# Approximate values from a learned model for possibly hypothetical materials

Crystal  Space group  Functional  Formation energy [eV per atom]
trigonal Al<sub>3</sub>GaTe<sub>4</sub>  No. 156  ML-DFT (r2SCAN)  -0.47